ML estimates for possibly hypothetical materials (not first-principles results):

Calculations on Ir (001) bonded to TaN-terminated Ta2N (11−21) with ML-r2SCAN+rVV10 (remark: this method failed a lab check) yield a work of separation of 5.65 J/m2.
Calculations on RuAl(110) on YF3(001) (β-YF3 structure) with ML-r2SCAN+rVV10 (remark: this method failed a lab check) yield a work of separation of 0.74 J/m2.
Calculations on Pt (111) bonded to HfSi (111) with ML-r2SCAN+rVV10 (remark: this method failed a lab check) yield a work of separation of 4.75 J/m2.
Calculations on Co (0001) bonded to MoN-terminated MoN (11−20) with ML-r2SCAN+rVV10 (remark: this method failed a lab check) yield a work of separation of 3.61 J/m2.
With ML-r2SCAN+rVV10, we obtain for Ru (0001) bonded to PbF2 (110) (remark: this method failed a lab check) a work of separation of 0.79 J/m2.
Calculations on Al3Sc (111) bonded to Ca-terminated CaZrO3 (010) with ML-r2SCAN+rVV10 (remark: this method failed a lab check) yield a work of separation of 1.17 J/m2.
With ML-r2SCAN+rVV10, we obtain for Sr (001) bonded to Al-terminated AlB2 (10−14) (remark: this method failed a lab check) a work of separation of 1.68 J/m2.
With ML-r2SCAN+rVV10, we obtain for Ta(110) on In2O3(0001) (corundum structure) (remark: this method failed a lab check) a work of separation of 2.83 J/m2.
With ML-r2SCAN+rVV10, we obtain for Ta (110) bonded to BaWO4 (001) (remark: this method failed a lab check) a work of separation of 1.56 J/m2.
Calculations on Cr(110) on TaC(110) (rock salt structure) with ML-r2SCAN+rVV10 (remark: this method failed a lab check) yield a work of separation of 4.69 J/m2.
Calculations on Pt3Sn(111) on HfO2(100) (polar orthorhombic hafnia structure) with ML-r2SCAN+rVV10 (remark: this method failed a lab check) yield a work of separation of 1.02 J/m2.
Calculations on Mo (110) bonded to NaTaO3 (010) with ML-r2SCAN+rVV10 (remark: this method failed a lab check) yield a work of separation of 0.86 J/m2.
Calculations on AgMg (110) bonded to Y2Si2O7 (110) with ML-r2SCAN+rVV10 (remark: this method failed a lab check) yield a work of separation of 0.88 J/m2.
Calculations on Cu (111) bonded to polar orthorhombic hafnia-structured ZrO2 (100) with ML-r2SCAN+rVV10 (remark: this method failed a lab check) yield a work of separation of 0.96 J/m2.
Calculations on Sb (0001) bonded to TaC (001) with ML-r2SCAN+rVV10 (remark: this method failed a lab check) yield a work of separation of 0.72 J/m2.
With ML-r2SCAN+rVV10, we obtain for Ir (001) bonded to Zr-terminated ZrB2 (0001) (remark: this method failed a lab check) a work of separation of 6.38 J/m2.